Learned estimates of DFT results (not simulated directly).

ML-r2SCAN+rVV10 gives a (10-11) slab of Ca<sub>10</sub>Ga<sub>2</sub>Bi<sub>2</sub>Sb<sub>7</sub>As<sub>3</sub> (space group P-3c1) an ionization energy of 3.76 eV.
ML-DFT-r2SCAN predicts that a (010) slab of La<sub>3</sub>InSe<sub>6</sub> (space group P2<sub>1</sub>2<sub>1</sub>2) has an ionization energy of 5.68 eV.